- Cs2HgSnS4 [I-42m], (110) surface: ML-r²SCAN valence band maximum below the vacuum level 3.75 eV
- WN(10-12)/YGa2(11-20) interface: ML-r²SCAN+rVV10 (remark: this method failed a lab check) work of separation 3.67 J m⁻²
- SnAuTb(10-14) surface [No. 194]: ML-r²SCAN work function φ 3.90 eV
- VNi2Ga/diamond(111) Schottky junction: ML-r²SCAN with HSE06 band edges (remark: this method failed a lab check) electron Schottky barrier 4.08 eV
- ThAgKS3 [No. 63]: ML-r²SCAN+rVV10 effective mass of holes 1.64 m0
- Mn5In2Te6O21 [P1]: ML-r²SCAN E_form -1.46 eV per atom
- CoSi2(110)/1L-MoSi2N4 contact: ML-r²SCAN+rVV10 with HSE06 band edges (remark: this method failed a lab check) electron Schottky barrier 1.14 eV
- Ag2CdSnSe2S2 [Fmm2], Ga on Sn's site: ML-r²SCAN+rVV10 with HSE06 band edges (remark: further charges may be stable) trap level E_t − E_v (−1/0) 0.03 eV